Machine-learning estimates, not calculations

crystal  symmetry  system  theory  remark  result
zinc-blende InP  -  substitutional Fe on the In site adjacent to the Cd-on-In substitution  surrogate HSE06  -  binding energy (attraction positive) for Cd_In(-1) + Fe_In(0) → Cd_In–Fe_In(-1) 0.05 eV
tetragonal SrTiO3  I4/mcm  nearest-neighbor pair of zinc substituting for titanium and lanthanum at a strontium site  ML-HSE06  -  binding energy in the neutral charge state 2.57 eV
2H-AlN  -  interstitial Cl with Y on the Al sublattice as its nearest neighbour  ML-predicted HSE06  -  binding energy associated with Y_Al(0) + Cl_i(+1) → Y_Al–Cl_i(+1) 0.45 eV
monoclinic HfO2  -  nearest-neighbor pair of a chromium atom at an interstitial site and a strontium atom occupying a hafnium site  ML-predicted HSE06  -  binding energy of the 0 complex 1.42 eV
3C-SiC  -  P on Si's site next to S on C's site  ML-HSE06  shallow levels aren't counted  CBM-referenced depth of ε(+2/+1) 0.64 eV
zinc-blende GaSb  -  complex of a Ga_Sb substitution and Sr substituting for Ga  ML-HSE06  -  binding energy of the pair in charge state -2 0.1 eV
ZnO  P63mc  +1 state of As interstitial, wurtzite  estimated r2SCAN  -  migration enthalpy 0.86 eV
β-Ga2O3  -  Al at a Ga site paired with a C interstitial  ML-HSE06  -  energy released by the reaction Al_Ga(0) + C_i(+1) → Al_Ga–C_i(+1) -0.02 eV